Machine-learning estimates, not calculations

ML-predicted hybrid DFT (HSE06) gives Se$_{S}$–F$_{i}$ in tungstenite (tungsten disulfide) (P6$_{3}$/mmc, hexagonal) a binding energy (positive if they attract) (Se_S(0) + F_i(-1) → Se_S–F_i(-1)) of -0.06 eV.
ML-DFT (r2SCAN) gives Nb migration by the vacancy mechanism in SiC (P63mc) (4H, on C's site, paired with a vacancy of C, charge 0) a migration barrier of 5.02 eV.
surrogate DFT (r2SCAN) predicts that Mn migration by the interstitial mechanism in GeO2 (P42/mnm) (rutile, charge +3) has a migration barrier of 0.92 eV.
estimated DFT (r2SCAN) predicts that Ni$_{i}$ diffusion in Y$_{3}$Al$_{5}$O$_{12}$ (YAG) (Ia$\bar{3}$d, cubic) (garnet, q=+1) has a migration barrier of 0.51 eV.